Approximate values: calculated results with some random noise added.

For Si on Zr's site next to Ta on Zr's site in monoclinic ZrO2 (P21/c), the E_bind (positive if bound) for Si_Zr^{0} + Ta_Zr^{1+} ⇌ (Si_Zr-Ta_Zr)^{1+} at the approximate r²SCAN level of theory is about 0.1 eV.
Turning to the zirconium–hydrogen complex (Zr_Y–H_i) in cubic Y2O3, the approximate PBE0 E_bind (positive if bound) for Zr_Y^{0} + H_i^{1-} ⇌ (Zr_Y-H_i)^{1-} amounts to about 0.0 eV.
In the case of the aluminum–gallium complex (Al_Si–Ga_Si) in diamond cubic Si (Fd-3m, No. 227), the E_bind (positive if bound) for Al_Si^{1-} + Ga_Si^{1-} ⇌ (Al_Si-Ga_Si)^{2-} from approximate HSE06 is about -1.39 eV.
Method: approximate r²SCAN; property: E_bind (positive if bound) for Sc_Mg^{1+} + V_O^{1+} ⇌ (Sc_Mg-V_O)^{2+}; structure: the scandium–vacancy complex (Sc_Mg–V_O) in magnesium oxide (MgO) (Fm-3m, No. 225); value: about -0.6 eV.
Method: approximate r²SCAN; property: E_bind (positive if bound) for Al_Zr^{1-} + V_O^{2+} ⇌ (Al_Zr-V_O)^{1+}; structure: the aluminum–vacancy complex (Al_Zr–V_O) in monoclinic ZrO2 (P2_1/c, No. 14); value: 1.4 eV.
In this work, the E_bind (positive if bound) for Si_Hf^{1+} + Cu_i^{2+} ⇌ (Si_Hf-Cu_i)^{3+} for the silicon–copper complex (Si_Hf–Cu_i) in monoclinic HfO2 at the approximate HSE06 level is 1.37 eV.
Estimated E_bind (positive if bound) for Mg_In^{0} + Si_In^{1+} ⇌ (Mg_In-Si_In)^{1+} for the magnesium–silicon complex (Mg_In–Si_In) in bixbyite In2O3 (Ia-3, No. 206) (approximate HSE06): about 0.64 eV.
For As on N's site next to Be on Ga's site in wurtzite GaN (P63mc) (remark: As_N–Be_Ga can rearrange into a lower defect), the approximate HSE06 E_bind (positive if bound) for As_N^{0} + Be_Ga^{1-} ⇌ (As_N-Be_Ga)^{1-} is about 0.56 eV.
